# Properties predicted by machine learning for real and hypothetical materials

| Formula | Symmetry | Method | Spin polarization P of the electric current [%] |
|---|---|---|---|
| Cu6TaF12 | R-3 | ML-DFT-r2SCAN | -100 |